Machine-learning estimates, not calculations

[surrogate r2SCAN+rVV10] TaSe3 (001) (P2_1/m)/Ti2C (110) (Fd-3m) stack: separation work = 3.51 J m-2
[surrogate r2SCAN+rVV10] Ca4As2O (001) (I4/mmm)/ZrCoBi (110) (F-43m) stack: separation work = 1.06 J m-2
[surrogate r2SCAN+rVV10] Cmcm ScGe2(021) on Pm-3m VTc(111): separation work = 4.11 J m-2
[surrogate r2SCAN+rVV10] TiAl (101) (P4/mmm)/ZnPdF6 (01-12) (R-3) stack (remark: this method failed a lab check: work of separation): separation work = 5.93 J m-2
[surrogate r2SCAN+rVV10] CdTe (110) (F-43m)/GaSe (0001) (P-6m2) stack: separation work = 0.18 J m-2
[surrogate r2SCAN+rVV10] NbN (10-11) (P-6m2)/Ti2InN (0001) (P6_3/mmc) stack: separation work = 4.16 J m-2
[surrogate r2SCAN+rVV10] PtSe2 (0001) (P-3m1)/SnO2 (100) (P4_2/mnm) stack (remark: this method failed a lab check: work of separation): separation work = 0.4 J m-2
[surrogate r2SCAN+rVV10] ScPd3 (111) (Pm-3m)/Li (111) (Im-3m) stack: separation work = 2.21 J m-2
[surrogate r2SCAN+rVV10] HfMo2 (111) (Fd-3m)/CoSn2 (110) (I4/mcm) stack: separation work = 4.33 J m-2
[surrogate r2SCAN+rVV10] C2/m NbSb2(20-1) on P-3m1 Tm2O2S(01-11) (remark: this method failed a lab check: work of separation): separation work = 1.14 J m-2
[surrogate r2SCAN+rVV10] Co (111) (Fm-3m)/DyH2 (111) (Fm-3m) stack: separation work = 2.41 J m-2
[surrogate r2SCAN+rVV10] film of Mo (110) on WB (110) (α-MoB structure) (remark: this method has passed no lab check, and failed one on pairs that react): ideal work of separation (W_sep) = 4.61 J m-2
[surrogate r2SCAN+rVV10] CoSi (110) (P2_13)/LuPO4 (100) (I4_1/amd) stack (remark: this method failed a lab check: work of separation): separation work = 0.71 J m-2
[surrogate r2SCAN+rVV10] Fd-3m ZrMo2(100) on P63/mmc Zn(0001): separation work = 3.25 J m-2
[surrogate r2SCAN+rVV10] SiTe2 (10-10) (P-3m1)/Ni2Si (001) (Pnma) stack: separation work = 1.85 J m-2
[surrogate r2SCAN+rVV10] Cu (111) (Fm-3m)/AgGaS2 (110) (I-42d) stack (remark: this method failed a lab check: work of separation): separation work = 1.42 J m-2
[surrogate r2SCAN+rVV10] W2C (010) (Pbcn)/CrB4 (001) (Pnnm) stack: separation work = 5.83 J m-2
[surrogate r2SCAN+rVV10] TiN (100) (Fm-3m)/Y2Ge2O7 (001) (P4_32_12) stack (remark: this method failed a lab check: work of separation): separation work = 1.32 J m-2
[surrogate r2SCAN+rVV10] I4/mcm Zr2Ni(110) on Pbcm PbO(100) (remark: this method failed a lab check: work of separation): separation work = 1.64 J m-2
[surrogate r2SCAN+rVV10] LaMg (100) (Pm-3m)/BaZrO3 (100) (Pm-3m) stack (remark: this method failed a lab check: work of separation): separation work = 1.4 J m-2
[surrogate r2SCAN+rVV10] TaN (11-20) (P-6m2)/InF3 (01-12) (R-3c) stack (remark: this method failed a lab check: work of separation): separation work = 2.75 J m-2
[surrogate r2SCAN+rVV10] film of Tl (0001) on Ta2C (0001) (anti-CdI2 structure) (remark: this method has passed no lab check, and failed one on pairs that react): ideal work of separation (W_sep) = 2.28 J m-2
[surrogate r2SCAN+rVV10] Ru5Si3 (100) (Pbam)/RuAl2 (101) (Fddd) stack (remark: this method failed a lab check: work of separation): separation work = 4.13 J m-2
[surrogate r2SCAN+rVV10] YPt2 (111) (Fd-3m)/V3Si (100) (Pm-3n) stack: separation work = 4.04 J m-2